# Estimates from a network trained on simulations for known or invented materials

Task: estimate the ML-r2SCAN+rVV10 result for melt-quenched amorphous Te-Ge-In-Se (31 at.% Ge, 10 at.% In and 10 at.% Se, balance Te) (remark: a learned potential made the glass).
Answer: formation energy relative to the pure elements -0.07 eV per atom

Task: estimate the ML-r2SCAN+rVV10 result for melt-quenched amorphous Se-Ag-Si (15 at.% Ag and 4 at.% Si, balance Se) (remark: a learned potential made the glass).
Answer: formation energy relative to the pure elements 0.03 eV per atom

Task: estimate the ML-r2SCAN+rVV10 result for melt-quenched amorphous Te-Ge-P (20 at.% Ge and 12 at.% P, balance Te) (remark: a learned potential made the glass).
Answer: formation energy relative to the pure elements 0.10 eV per atom

Q: What does ML-r2SCAN+rVV10 give for amorphous Mg30Se4S43Te23 (remark: a learned potential made the glass)?
A: The formation energy relative to the pure elements is -0.74 eV per atom.

Task: estimate the ML-r2SCAN+rVV10 result for melt-quenched amorphous tungsten boron calcium oxide (B/(W+B+Ca) = 0.24, Ca/(W+B+Ca) = 0.24) (remark: a learned potential made the glass).
Answer: formation energy relative to the pure elements -2.54 eV per atom

Q: What does ML-r2SCAN+rVV10 give for melt-quenched amorphous Te-Si-Ge-Sb (27 at.% Si, 9 at.% Ge and 6 at.% Sb, balance Te) (remark: a learned potential made the glass)?
A: The formation energy relative to the pure elements is 0.03 eV per atom.

Q: What does ML-r2SCAN+rVV10 give for melt-quenched amorphous Si0.385C0.615:H (9 at.% H, mass density 2.300 g cm⁻³) (remark: a learned potential made the glass)?
A: The formation energy relative to the pure elements is 0.37 eV per atom.

Task: estimate the ML-r2SCAN+rVV10 result for melt-quenched amorphous Te-Se-Ge (26 at.% Se and 25 at.% Ge, balance Te) (remark: a learned potential made the glass).
Answer: formation energy relative to the pure elements -0.03 eV per atom

Q: What does ML-r2SCAN+rVV10 give for melt-quenched amorphous Sb-Te-Si-Se (29 at.% Te, 5 at.% Si and 5 at.% Se, balance Sb) (remark: a learned potential made the glass)?
A: The formation energy relative to the pure elements is 0.05 eV per atom.

Q: What does ML-r2SCAN+rVV10 give for amorphous Si93Na7 oxide (remark: a learned potential made the glass)?
A: The formation energy relative to the pure elements is -2.95 eV per atom.

Q: What does ML-r²SCAN give for a-Fe-Ga-B-Ta (21 at.% Ga, 14 at.% B and 9 at.% Ta, balance Fe) (remark: a learned potential made the glass)?
A: The formation energy relative to the pure elements is 0.01 eV per atom.

Q: What does ML-r2SCAN+rVV10 give for amorphous Ti54La26Hf20 oxide (remark: a learned potential made the glass)?
A: The formation energy relative to the pure elements is -3.57 eV per atom.

Q: What does ML-r2SCAN+rVV10 give for amorphous Zr53Bi24Fe23 oxide (remark: a learned potential made the glass)?
A: The formation energy relative to the pure elements is -2.85 eV per atom.

Q: What does ML-r²SCAN give for a-Mo-Co (21 at.% Co, balance Mo) (remark: a learned potential made the glass)?
A: The formation energy relative to the pure elements is 0.31 eV per atom.

Q: What does ML-r2SCAN+rVV10 give for amorphous Ti57B25Hf18 oxide (remark: a learned potential made the glass)?
A: The formation energy relative to the pure elements is -3.19 eV per atom.

Q: What does ML-r2SCAN+rVV10 give for melt-quenched amorphous hafnium strontium magnesium aluminum oxide (Sr/(Hf+Sr+Mg+Al) = 0.24, Mg/(Hf+Sr+Mg+Al) = 0.09, Al/(Hf+Sr+Mg+Al) = 0.08) (remark: a learned potential made the glass)?
A: The formation energy relative to the pure elements is -3.56 eV per atom.

Q: What does ML-r2SCAN+rVV10 give for amorphous P43In10Sb16Bi31 (remark: a learned potential made the glass)?
A: The formation energy relative to the pure elements is 0.01 eV per atom.

Task: estimate the ML-r2SCAN+rVV10 result for amorphous Si62B31Pt7 oxynitride with 89% N (remark: a learned potential made the glass).
Answer: formation energy relative to the pure elements -1.16 eV per atom

Q: What does ML-r2SCAN+rVV10 give for melt-quenched amorphous zirconium tantalum aluminum oxide (Ta/(Zr+Ta+Al) = 0.38, Al/(Zr+Ta+Al) = 0.23) (remark: a learned potential made the glass)?
A: The formation energy relative to the pure elements is -3.31 eV per atom.

Q: What does ML-r2SCAN+rVV10 give for melt-quenched amorphous aluminum lanthanum zinc zirconium oxide (La/(Al+La+Zn+Zr) = 0.24, Zn/(Al+La+Zn+Zr) = 0.2, Zr/(Al+La+Zn+Zr) = 0.13) (remark: a learned potential made the glass)?
A: The formation energy relative to the pure elements is -3.16 eV per atom.

Q: What does ML-r2SCAN+rVV10 give for amorphous In35Zn34Sn31 oxide (remark: a learned potential made the glass)?
A: The formation energy relative to the pure elements is -1.71 eV per atom.

Task: estimate the ML-r2SCAN+rVV10 result for melt-quenched amorphous Se-Te-As (27 at.% Te and 13 at.% As, balance Se) (remark: a learned potential made the glass).
Answer: formation energy relative to the pure elements 0.06 eV per atom

Q: What does ML-r2SCAN+rVV10 give for melt-quenched amorphous Ge-Se-Te (32 at.% Se and 23 at.% Te, balance Ge) (remark: a learned potential made the glass)?
A: The formation energy relative to the pure elements is -0.05 eV per atom.

Task: estimate the ML-r2SCAN+rVV10 result for amorphous Si89Cr11 oxide (remark: a learned potential made the glass).
Answer: formation energy relative to the pure elements -2.90 eV per atom